- Ni6Te18Pt4Rh (space group Pm), (023) surface: an ML model of the study of adsorption in HSE06+D4 (starting from r2SCAN's structures) adsorption energy of H by HSE06+D4 -0.23 eV
- amorphous CoSnP (atomic ratio Co:Sn:P = 72:7:21): ML-DFT-r2SCAN (remark: a learned potential made the glass; the modulus is about 15% above a fully relaxed glass's) Young's modulus 151 GPa
- InNi₂Ac₃O₉ (space group P4̄2m, #111): ML-r2SCAN+U energy of formation -2.58 eV/atom
- film of Sn₃Si on a-ZrO₂: ML-DFT-r2SCAN (remark: a learned potential made the glass; this method failed a lab check) effective work function 4.10 eV
- amorphous Ti–Ta–O–N (23 at.% Ti, 13 at.% Ta, 35.2 at.% O and 28.8 at.% N): ML-r2SCAN with HSE06's shift (remark: a learned potential made the glass; this method failed a lab check) estimated Tauc gap 3.05 eV
- amorphous Si83La17 oxide: ML-DFT-r2SCAN (remark: a learned potential made the glass) formation energy -3.05 eV/atom
- HfCd₃S₂Br₆ (space group P2₁/c, #14): ML-r2SCAN+rVV10 mean electron mass 1.27 m_e
- CdMgS (Cd fraction 0.4375)/Si heterostructure, pseudomorphic on Si₀.₄₃₇₅Ge₀.₅₆₂₅(001): ML-HSE06+SOC (remark: this method failed a lab check) hole barrier from the first layer into the second -1.72 eV
- barium digermanate (BaGe₂O₅) (space group Pna2₁, #33): ML-DFT-HSE06 (remark: without LO-TO splitting) top optical phonon 910 cm-1
- InAlP (In fraction 0.6875)/Ge heterostructure, pseudomorphic on GaAs(001): ML-HSE06+SOC (remark: this method failed a lab check) hole barrier from the first layer into the second -1.08 eV
- zinc chromate(VI) (ZnCrO₄) (space group P2/c, #13): ML-r2SCANh electronic permittivity 6.43
- Lu₄Ge₂N (space group I4/mmm, #139), (001) surface: ML-RPBE adsorption energy of H by RPBE 0.00 eV